Estimates for ideal, clean interfaces

{"compound": "I4/m Ti5Te4(110) on P43212 ZnP2(001)", "method": "ML-r2SCAN+rVV10", "remark": "this method failed a lab check: work of separation", "work of separation [J/m²]": 0.61}
{"compound": "Cr(100) (Im-3m) on top of Ag(111) (Fm-3m)", "method": "ML-r2SCAN+rVV10", "work of separation [J/m²]": 2.25}
{"compound": "MoC(10-10) (P-6m2) on top of CdF2(110) (Fm-3m)", "method": "ML-r2SCAN+rVV10", "remark": "this method failed a lab check: work of separation", "work of separation [J/m²]": 1.06}
{"compound": "Au(111) (Fm-3m) on top of ZnSe(100) (F-43m)", "method": "ML-r2SCAN+rVV10", "remark": "this method failed a lab check: work of separation", "work of separation [J/m²]": 0.98}